# Properties predicted by machine learning for materials that may not exist (not simulated directly)

a-Se59Ge23S18 | an ML model of a learned potential | mass density 3.56 g/cm³
amorphous Si72Y28 oxide | an ML model of a learned potential | mass density 3.02 g/cm³
a-Te58As31Sb11 | an ML model of a learned potential | mass density 5.62 g/cm³
amorphous Si61Al27Sr12 oxide | an ML model of a learned potential | mass density 2.62 g/cm³
a-Si0.71Al0.23Y0.06O1.54N0.21 | an ML model of a learned potential | mass density 2.62 g/cm³
amorphous As64Te36 | an ML model of a learned potential | mass density 5.16 g/cm³
amorphous Ga14Te19S11Se56 | an ML model of a learned potential | mass density 4.51 g/cm³
amorphous As85Mg9Sc6 oxide | an ML model of a learned potential | mass density 3.51 g/cm³
amorphous As32Sb20Te48 | an ML model of a learned potential | mass density 5.67 g/cm³
a-Te0.95Y0.05O1.51N0.31 | an ML model of a learned potential | mass density 4.74 g/cm³
amorphous S53Si12Te24Se11 | an ML model of a learned potential | mass density 3.24 g/cm³
a-S69Ge22Sb9 | an ML model of a learned potential | mass density 2.73 g/cm³
amorphous Al68Si23Sc9 oxide | an ML model of a learned potential | mass density 2.82 g/cm³
amorphous Si52Sc27Sr12Al9 oxynitride with 31% N | an ML model of a learned potential | mass density 3.23 g/cm³
a-Se84As16 | an ML model of a learned potential | mass density 4.14 g/cm³
a-Ge45Te37Sb18 | an ML model of a learned potential | mass density 5.49 g/cm³
a-SiO2-La2O3-MgO-SrO (molar ratio 40.9:13.6:23.9:21.6) | an ML model of a learned potential | mass density 4.13 g/cm³
a-Al2O3-Sc2O3-SiO2-SrO (molar ratio 58.8:16.7:21.1:3.5) | an ML model of a learned potential | mass density 3.05 g/cm³
amorphous Ge22Te65S13 | an ML model of a learned potential | mass density 4.98 g/cm³
a-SiO2-Al2O3-Y2O3 (molar ratio 70.1:25.3:4.5) | an ML model of a learned potential | mass density 2.61 g/cm³
a-Y2O3-La2O3-SiO2 (molar ratio 61.9:15:23) | an ML model of a learned potential | mass density 4.98 g/cm³
a-Ti0.59Si0.31Ta0.1O1.65N0.27 | an ML model of a learned potential | mass density 4.05 g/cm³
a-Al0.55Si0.45O1.21N0.34 | an ML model of a learned potential | mass density 2.75 g/cm³
a-SiO2-Sc2O3 (molar ratio 91.3:8.7) | an ML model of a learned potential | mass density 2.34 g/cm³
a-Si0.88Y0.12O1.2N0.49 | an ML model of a learned potential | mass density 2.86 g/cm³
amorphous Al31La25Si22Ta22 oxide | an ML model of a learned potential | mass density 5.01 g/cm³
a-Ge0.92Al0.08O1.19N0.51 | an ML model of a learned potential | mass density 3.72 g/cm³
amorphous Sb14Si16Se28S42 | an ML model of a learned potential | mass density 3.15 g/cm³
a-Al0.59Si0.41O1.37N0.22 | an ML model of a learned potential | mass density 2.72 g/cm³
a-Si0.53Sc0.28Mg0.19O1.15N0.34 | an ML model of a learned potential | mass density 2.98 g/cm³
amorphous Si86Ta8Al6 oxide | an ML model of a learned potential | mass density 2.58 g/cm³
a-GeO2-Ta2O5 (molar ratio 98.5:1.5) | an ML model of a learned potential | mass density 3.25 g/cm³